* CdBeS2 (Pmn21, orthorhombic): ML-r2SCAN mean longitudinal polar phonon 45.3 meV
* Ba35Ca5P24F8 (P-1, triclinic): ML-r2SCAN+rVV10 and r2SCAN mean longitudinal polar phonon 26.1 meV
* Sr2CdAs2 (P2, monoclinic): ML-r2SCAN+rVV10 and r2SCAN mean longitudinal polar phonon 23.0 meV
* LiTlPaS3 (Cmcm, orthorhombic): ML-r2SCAN mean longitudinal polar phonon 24.8 meV
* Zn3(NaO3)(OH)3 (P63/m, hexagonal): ML-r2SCAN mean longitudinal polar phonon 53.9 meV
* AgTcF5 (C2/c): ML-r2SCAN mean longitudinal polar phonon 39.4 meV
* CsGaH4 (Pnma, orthorhombic): ML-r2SCAN mean longitudinal polar phonon 32.4 meV
* Ba4In2S2Se5 (P4/mbm, tetragonal): ML-r2SCAN+rVV10 and r2SCAN mean longitudinal polar phonon 21.8 meV